Machine-learning estimates, not calculations

diamond cubic silicon (#227), P–Pd defect pair (P_{Si}–Pd_{Si}) / ML-estimated HSE06 / binding energy (positive if they attract) (P_Si(+1) + Pd_Si(0) → P_Si–Pd_Si(+1)) 0.54 eV
alpha-quartz silica, Hf–Li defect pair (Hf_{Si}–Li_{Si}) / surrogate HSE06 / binding energy (positive if they attract) (Hf_Si(0) + Li_Si(-3) → Hf_Si–Li_Si(-3)) 0.42 eV
2H-tungsten diselenide, Ge–Ti defect pair (Ge_{W}–Ti_{W}) / surrogate HSE06 / binding energy (positive if they attract) (between neutral defects) 0.01 eV
wurtzite aluminum nitride (#186), As–Mg defect pair (As_{N}–Mg_{Al}) / ML-estimated HSE06 / binding energy (positive if they attract) (Fermi level at mid-gap) -0.12 eV
bixbyite In2O3 (Ia-3), P on In's site next to Sn on In's site / ML-estimated HSE06 / binding energy (positive if they attract) (between neutral defects) 0.22 eV
θ-alumina, Ga–Co defect pair (Ga_{Al}–Coᵢ) / ML-estimated HSE06 / binding energy (positive if they attract) (Ga_Al(0) + Co_i(-1) → Ga_Al–Co_i(-1)) 0.54 eV
wurtzite gallium nitride, Mo–Y defect pair (Mo_{Ga}–Y_{Ga}) / ML-HSE06 / binding energy (positive if they attract) (Mo_Ga(+1) + Y_Ga(0) → Mo_Ga–Y_Ga(+1)) 0.18 eV
4H-SiC, Mn on C's site next to S on C's site / ML-estimated HSE06 / binding energy (positive if they attract) (Mn_C(-1) + S_C(+1) → Mn_C–S_C(0)) 0.82 eV
C (Fd-3m), S on C's site next to interstitial vanadium (V, which isn't a vacancy) / estimated HSE06 / binding energy (positive if they attract) (S_C(0) + vanadium_i(-1) → S_C–vanadium_i(-1)) 3.48 eV
monoclinic ordered Hf₀.₅Zr₀.₅O₂ (#7), Mn–Na defect pair (Mn_{Hf}–Na_{Zr}), chemically ordered alloy / ML-estimated HSE06 / binding energy (positive if they attract) (between neutral defects) 0.88 eV
zincite (zinc oxide), Ga–vacancy defect pair (Ga_{O}–V_{Zn}) / estimated HSE06 / binding energy (positive if they attract) (Ga_O(+3) + v_Zn(+1) → Ga_O–v_Zn(+4)) 5.4 eV
tetragonal hafnium silicate (#141), As–Na defect pair (As_{Hf}–Na_{Hf}) / ML-estimated HSE06 / binding energy (positive if they attract) (between neutral defects) 4 eV
monoclinic HfO2 (P21/c), interstitial Cu next to interstitial H / surrogate HSE06 / binding energy (positive if they attract) (between neutral defects) 3.17 eV
rutile germanium dioxide, Na–vacancy defect pair (Na_{Ge}–V_{O}) / ML-estimated HSE06 / binding energy (positive if they attract) (Na_Ge(-1) + v_O(+2) → Na_Ge–v_O(+1)) 2.14 eV
cubic boron arsenide (#216), O–Ti defect pair (O_{As}–Ti_{B}) / ML-predicted HSE06 / binding energy (positive if they attract) (O_As(0) + Ti_B(0) → O_As–Ti_B(0)) 1.92 eV
CuAu-type In₀.₅Ga₀.₅As, Ag–Be defect pair (Ag_{Ga}–Be_{In}), chemically ordered alloy / estimated HSE06 / binding energy (positive if they attract) (between neutral defects) 0.31 eV
β-gallium oxide, Zr–K defect pair (Zr_{Ga}–Kᵢ) / ML-estimated HSE06 / binding energy (positive if they attract) (Zr_Ga(+1) + K_i(+1) → Zr_Ga–K_i(+2)) -0.35 eV
cubic scandium oxide, C–vacancy defect pair (C_{O}–V_{O}) / ML-HSE06 / binding energy (positive if they attract) (C_O(+4) + v_O(+2) → C_O–v_O(+6)) -1.14 eV
hexagonal lanthanum oxide, Mo–O defect pair (Mo_{La}–Oᵢ) / surrogate HSE06 / binding energy (positive if they attract) (Mo_La(-1) + O_i(-2) → Mo_La–O_i(-3)) 0.39 eV
molybdenite (molybdenum disulfide) (#194), Nb–vacancy defect pair (Nb_{Mo}–V_{Mo}) / ML-predicted HSE06 / binding energy (positive if they attract) (Fermi level at the valence band's top) 0.34 eV
monoclinic zirconia, pair made of Sc incorporated on the Zr sublattice and interstitial vanadium / ML-estimated HSE06 / binding energy (positive if they attract) (Fermi level at mid-gap) 0.73 eV
MgO (Fm-3m), P on Mg's site next to interstitial F / surrogate HSE06 / binding energy (positive if they attract) (P_Mg(+2) + F_i(-1) → P_Mg–F_i(+1)) 1.75 eV
zinc-blende gallium arsenide, vacancy–Ni defect pair (V_{As}–Niᵢ) / ML-predicted HSE06 / binding energy (positive if they attract) (between neutral defects) 1.24 eV
cubic zinc telluride (#216), Al–As defect pair (Al_{Zn}–As_{Zn}) / ML-estimated HSE06 / binding energy (positive if they attract) (Al_Zn(+1) + As_Zn(-1) → Al_Zn–As_Zn(0)) 0.52 eV
monoclinic IGZO (#10), Ag–Hf defect pair (Ag_{Zn}–Hf_{In}), chemically ordered alloy / estimated HSE06 / binding energy (positive if they attract) (between neutral defects) 2.46 eV
zinc-blende gallium phosphide, Ag–H defect pair (Ag_{Ga}–Hᵢ) / ML-HSE06 / binding energy (positive if they attract) (between neutral defects) 2.44 eV
diamond-cubic Ge (Fd-3m), Mg on Ge's site next to Te on Ge's site / estimated HSE06 / binding energy (positive if they attract) (Mg_Ge(-2) + Te_Ge(+2) → Mg_Ge–Te_Ge(0)) 1.54 eV
beta-silicon nitride (#176), Be–In defect pair (Be_{Si}–In_{Si}) / surrogate HSE06 / binding energy (positive if they attract) (Be_Si(-2) + In_Si(-1) → Be_Si–In_Si(-3)) -1.13 eV
zinc-blende indium phosphide, Cr–Cr defect pair (Crᵢ–Crᵢ) / surrogate HSE06 / binding energy (positive if they attract) (Fermi level at mid-gap) 0.34 eV
zinc-blende cadmium telluride (#216), F–Li defect pair (Fᵢ–Liᵢ) / ML-estimated HSE06 / binding energy (positive if they attract) (F_i(-1) + Li_i(+1) → F_i–Li_i(0)) 0.5 eV
cubic Y2O3 (Ia-3), Mg on Y's site next to interstitial Mn / surrogate HSE06 / binding energy (positive if they attract) (Mg_Y(0) + Mn_i(+3) → Mg_Y–Mn_i(+3)) 1.83 eV
zinc-blende ZnS (#216), Ga–Te defect pair (Ga_{S}–Te_{S}) / ML-predicted HSE06 / binding energy (positive if they attract) (Ga_S(+3) + Te_S(0) → Ga_S–Te_S(+3)) 0.32 eV